Surrogate-model predictions

Fddd TiSi2(010) on P63/mmc Tl(10-11) by ML-r²SCAN+rVV10 → ideal work of separation 1.22 J m-2
wurtzite CuI(101̄0) with a cubic CdS(111)A overlayer by ML-r²SCAN+rVV10 → ideal work of separation 0.63 J m-2
Ni(001) on TaB(101) (CrB structure) by ML-r²SCAN+rVV10 (remark: this method has passed no lab check, and failed one on pairs that react) → ideal work of separation 4.69 J m-2
Pnnm FeAs2(101) on I-4 ZnIn2Se4(100) by ML-r²SCAN+rVV10 → ideal work of separation 0.77 J m-2
Cs(110) with a TiSi(110) overlayer by ML-r²SCAN+rVV10 → ideal work of separation 0.85 J m-2
ScTaO₄(110) with a Cu₃Au(110) overlayer by ML-r²SCAN+rVV10 (remark: this method failed a lab check: work of separation) → ideal work of separation 1.14 J m-2
Pnma CaSnO3(001) on F-43m InSb(110) by ML-r²SCAN+rVV10 → ideal work of separation 0.76 J m-2
PdCoO₂(0001) with a TaMoN(001) overlayer by ML-r²SCAN+rVV10 → ideal work of separation 3.53 J m-2
InGaAs₂(001) [zincblende (100)] with a ZnGa₂O₄(100) overlayer by ML-r²SCAN+rVV10 → ideal work of separation 1.54 J m-2
In(101) on top of NaCl(110) by ML-r²SCAN+rVV10 (remark: this method failed a lab check: a work of adhesion's change between two substrates) → ideal work of separation 0.34 J m-2
C2/m TiO(001) on I4/mmm MoSi2(101) by ML-r²SCAN+rVV10 → ideal work of separation 2.3 J m-2
CaTiO₃(010) with a PtIn₂(111) overlayer by ML-r²SCAN+rVV10 (remark: this method failed a lab check: work of separation) → ideal work of separation 0.95 J m-2